Estimated by a model fitted to DFT

In(101)/Pb-terminated PbTiO<sub>3</sub>(100) (tetragonal perovskite type)
functional: ML-predicted r²SCAN+rVV10
remark: this method failed a lab check: a work of adhesion's change between two substrates
interfacial cleavage energy: 0.49 J/m²

Fm-3m Cu(110) on Pm-3m HoMg(110)
functional: ML-predicted r²SCAN+rVV10
work of separation (WoS): 2.88 J/m²

Pd(111)/Al<sub>2</sub>SiO<sub>5</sub>(101) (andalusite type)
functional: ML-predicted r²SCAN+rVV10
remark: this method failed a lab check: a work of adhesion's change between two substrates
interfacial cleavage energy: 0.9 J/m²

P-42<sub>1</sub>c Pd<sub>4</sub>Se(100) on top of I-4 Zr<sub>3</sub>Te(110)
functional: ML-predicted r²SCAN+rVV10
work of separation (WoS): 5.31 J/m²

I4<sub>1</sub>/amd HfSiO<sub>4</sub>(101) on top of Pnnm PtO<sub>2</sub>(100)
functional: ML-predicted r²SCAN+rVV10
work of separation (WoS): 1.72 J/m²

P4/mmm TiAlN2(110) [rock salt (100)] on P41212 SiO2(100)
functional: ML-predicted r²SCAN+rVV10
remark: this method failed a lab check: work of separation
work of separation (WoS): 2.32 J/m²

Pmmn Cu<sub>3</sub>Al(001) on top of P3<sub>2</sub>21 SiO<sub>2</sub>(10-10)
functional: ML-predicted r²SCAN+rVV10
remark: this method failed a lab check: work of separation
work of separation (WoS): 2.41 J/m²

I4<sub>1</sub>md NbAs(001) on top of R-3m RbHoS<sub>2</sub>(0001)
functional: ML-predicted r²SCAN+rVV10
remark: this method failed a lab check: work of separation
work of separation (WoS): 0.28 J/m²

I-4 Ni<sub>3</sub>P(110) on top of P-3m1 SrMg<sub>2</sub>As<sub>2</sub>(0001)
functional: ML-predicted r²SCAN+rVV10
remark: this method failed a lab check: work of separation
work of separation (WoS): 1.32 J/m²

Cmc2<sub>1</sub> SrBi<sub>2</sub>Ta<sub>2</sub>O<sub>9</sub>(100) on top of P4/nmm SrTiN<sub>2</sub>(001)
functional: ML-predicted r²SCAN+rVV10
work of separation (WoS): 1.47 J/m²

P6<sub>4</sub>22 TaSi<sub>2</sub>(10-10) on top of P4<sub>2</sub>/mnm CoF<sub>2</sub>(100)
functional: ML-predicted r²SCAN+rVV10
remark: this method failed a lab check: work of separation
work of separation (WoS): 1.95 J/m²

I4/mmm Sr<sub>3</sub>Ti<sub>2</sub>O<sub>7</sub>(001) on top of I4/mmm Cs<sub>2</sub>HgO<sub>2</sub>(001)
functional: ML-predicted r²SCAN+rVV10
work of separation (WoS): 0.27 J/m²

Im-3m V(110) on top of P2<sub>1</sub>2<sub>1</sub>2 Pd<sub>7</sub>Se<sub>4</sub>(010)
functional: ML-predicted r²SCAN+rVV10
work of separation (WoS): 3.94 J/m²

P4<sub>2</sub>/mnm Ti<sub>2</sub>N(110) on top of Cmcm BaZnOS(110)
functional: ML-predicted r²SCAN+rVV10
remark: this method failed a lab check: work of separation
work of separation (WoS): 3.53 J/m²

Fm-3m Au(100) on top of P6<sub>3</sub>/mmc Co(10-10)
functional: ML-predicted r²SCAN+rVV10
work of separation (WoS): 3.05 J/m²

Pt(001)/Mo-terminated SrMoO<sub>3</sub>(001) (cubic perovskite type)
functional: ML-predicted r²SCAN+rVV10
remark: this method has passed no lab check, and failed one on pairs that react
interfacial cleavage energy: 2.56 J/m²